{"compound": "La3Ir8In", "space_group": "R3m", "method": "ML-r2SCAN", "unscreened plasma frequency [eV]": 2.49}
{"compound": "Zr₃₁.₂Ti₇.₃O₃₀.₈N₃₀.₈ glass", "method": "ML-r2SCAN with HSE06's shift", "remark": "a learned potential made the glass; this method failed a lab check", "predicted Tauc band gap [eV]": 2.94}
{"compound": "In6ReO12", "space_group": "R-3", "method": "ML-HSE06", "E_form [eV atom⁻¹]": -1.56}
{"compound": "Ho contact to AlN(0001̄)", "method": "ML-r2SCAN", "interfacial energy γ [J/m^2]": 0.25}
{"compound": "interface of AlGaAs (Al fraction 0.4375) with SiGe (Ge fraction 0.21875), coherently strained to (110)-oriented GaAs", "method": "ML-HSE06 + spin-orbit coupling", "remark": "this method failed a lab check", "VBM of the first layer relative to the second layer [eV]": -0.31}
{"compound": "BaHg4Si2", "space_group": "Pnma", "system": "(001) surface", "method": "ML-r2SCAN", "electron work function [eV]": 3.61}
{"compound": "NiPd3O8", "space_group": "P4332", "method": "ML-r2SCAN", "bulk modulus B [GPa]": 109}
{"compound": "a-HfO₂ covered by Al₃Be", "method": "ML-r2SCAN", "remark": "a learned potential made the glass; this method failed a lab check", "effective gate work function φm,eff [eV]": 3.48}
{"compound": "triclinic V₃RhC", "space_group": "P1̄", "system": "(100) facet", "method": "ML-r2SCAN", "γ_surf [J/m^2]": 2.61}
{"compound": "hexagonal Mg₃MoB₈", "space_group": "P6/mmm", "system": "(101̄1) facet", "method": "ML-r2SCAN", "γ_surf [J/m^2]": 2.25}
{"compound": "tetragonal Ti₃Co₂Ir", "space_group": "P4/mmm", "system": "(001) facet", "method": "ML-r2SCAN", "γ_surf [J/m^2]": 2.49}
{"compound": "hexagonal GdAuPd", "space_group": "P6̄2m", "system": "(101̄0) facet", "method": "ML-r2SCAN", "γ_surf [J/m^2]": 1.22}
{"compound": "Si₁₇.₉Mg₁₄.₇K₁₃.₃O₄₈.₂N₆ glass", "method": "ML-r2SCAN+rVV10", "remark": "a learned potential made the glass", "density ρ [g/cm³]": 2.60}
{"compound": "orthorhombic Ga₆VIr₅", "space_group": "Cmmm", "method": "ML-r2SCAN", "predicted energy band gap [eV]": 0.00}
{"compound": "tetragonal Nd₅Ta₄As", "space_group": "I4/m", "method": "ML-r2SCAN+rVV10", "bulk modulus B [GPa]": 69}
{"compound": "monoclinic Ba₂GeSe₄", "space_group": "P2₁/m", "system": "germanium vacancy", "method": "ML-r2SCAN+rVV10 with HSE06 band edges", "remark": "further charges may be stable", "(+/0) level relative to the valence band maximum [eV]": 0.82}